| Formula | Space group | System | Functional | Remark | Result |
|---|---|---|---|---|---|
| La2RhNi3Ga4 | P-4m2 | - | ML-r2SCAN | - | ΔEf -0.65 eV/atom |
| interface of PbSn0.75Zr0.25O3 with PbSnO3, (001) orientation, at the in-plane lattice constant of LaScO3 | - | - | an ML model of a dielectric-dependent hybrid + spin-orbit coupling | this method failed a lab check | VBO (PbZr0.25Sn0.75O3 relative to PbSnO3) 0.04 eV |
| Ir2TiSi(001) slab | Cmcm | - | ML-r2SCAN | - | γ_surf 2.34 J/m² |
| amorphous Si0.56Sr0.26Sc0.11Y0.07O1.326N0.216 | - | - | ML-HSE06 | a learned potential made the glass | predicted gap with tail states 4.69 eV |
| KAcZnTe3 | R3 | - | ML-r2SCAN+rVV10 | - | r2SCAN-BTE orientationally averaged lattice thermal conductivity at 300 K in the isotopically pure limit 0.65 W m-1 K-1 |
| C8F8Cl2N4Pd | P-1 | - | ML-HSE06 | - | predicted VBM–CBM gap 3.22 eV |
| MnFe3Sb2(PO4)6 | C2/c | - | ML-r2SCAN+U | without LO-TO splitting | top zone-centre optical mode 1233 cm-1 |
| Hf3Zn2NiGeO11 | Pmn21 | - | ML-HSE06 | - | predicted VBM–CBM gap 4.37 eV |
| C12H13BN8 | P21 | - | ML-r2SCAN | - | mh 11.9 m_e |
| Ba2Cu2Si(114) slab | I4/mmm | - | ML-r2SCAN | - | WF 2.37 eV |
| HoIrGe(110) slab | Pnma | - | ML-r2SCAN | - | γ_surf 1.59 J/m² |
| Y4Lu2Ge9Pt3 | Cmm2 | - | ML-PBEsol | - | shear elastic modulus 46.8 GPa |
| interface of PbTiO3 with LaScO3, (001) orientation, at the in-plane lattice constant of PrScO3 | - | - | an ML model of a dielectric-dependent hybrid + spin-orbit coupling | this method failed a lab check | VBO (PbTiO3 relative to LaScO3) 1.12 eV |
| Ta(110)–1L-SnS2 interface | - | - | ML-r2SCAN+rVV10 | - | energy per unit area to separate the interface into unrelaxed slabs 8.39 J/m² |
| YB12/Ge(001) Schottky contact | - | - | ML-r2SCAN | - | interfacial energy 1.55 J/m² |
| Fm-3m Al(100) deposited on Pnnm InS(010), lattice match 3 | - | - | ML-r2SCAN+rVV10 | this method failed a lab check | separation work 1.23 J/m² |
| amorphous Si0.73P0.22Y0.05O0.736N0.899 | - | - | ML-r2SCAN with HSE06's shift | a learned potential made the glass; this method failed a lab check | predicted band gap energy by the Tauc method 4.85 eV |
| BaF2(111) with a CoAl(110) overlayer | - | - | ML-r2SCAN+rVV10 with HSE06 band edges | - | electron injection barrier 3.04 eV |
| LaAlO3(10−10) with a Pb(111) overlayer | - | - | ML-r2SCAN+rVV10 | this method failed a lab check | ideal work of separation (W_sep) 0.47 J/m² |
| NiTe2–1L-Bi2Se3 interface | - | - | ML-r2SCAN+rVV10 | - | energy per unit area to separate the interface into unrelaxed slabs 0.29 J/m² |
| Cs3Th6Mg2As17 | Cc | (31-2) surface | ML-r2SCAN | - | ionization energy 3.79 eV |
| interface of β-Ga1.5In0.5O3 with β-AlGaO3, (−201) orientation, at the in-plane lattice constant of β-AlGaO3 | - | - | an ML model of a dielectric-dependent hybrid + spin-orbit coupling | this method failed a lab check | VBO (β-In0.5Ga1.5O3 relative to β-AlGaO3) 0.59 eV |
| amorphous Ta79Ba21 oxide | - | - | ML-r2SCAN | a learned potential made the glass | εs 17.3 |
| interface of GaSb with In0.6875Ga0.3125As0.5P0.5, (001) orientation, at the in-plane lattice constant of InAs | - | - | ML-HSE06 + spin-orbit coupling | this method failed a lab check | VBO (GaSb relative to In0.6875Ga0.3125As0.5P0.5) 0.59 eV |
| amorphous In14Sb17Se64S5 (at.%) | - | - | ML-r2SCAN+rVV10 | a learned potential made the glass | modulus of elasticity 22.7 GPa |
| C5H3IO2 | Cm | - | ML-r2SCAN+rVV10 | - | effective mass of electrons 4.1 m_e |
| amorphous Ge56Si29Te15 (at.%) | - | - | ML-r2SCAN | a learned potential made the glass | εs 20.0 |
| amorphous (MgO)0.65(Al2O3)0.227(SiO2)0.123 | - | - | ML-r2SCAN | a learned potential made the glass | predicted gap with tail states 3.76 eV |
| GaP | F-43m | Sn on the Ga site | ML-r2SCAN+rVV10 with HSE06 band edges | further charges may be stable | transition level ε(1+/0) measured from the VBM 2.16 eV |
| In2ZrS5(20-21) slab | P-3m1 | - | ML-r2SCAN | - | γ_surf 0.32 J/m² |
| MgPtF6 | C2/m | - | ML-r2SCAN | - | r2SCAN high-frequency relative permittivity 2.54 |
| Pnma K2SO4(001)/Cmc21 Si2N2O(110) interface | - | - | ML-r2SCAN+rVV10 with HSE06 band edges | - | VBO (K2SO4 relative to Si2N2O) -1.41 eV |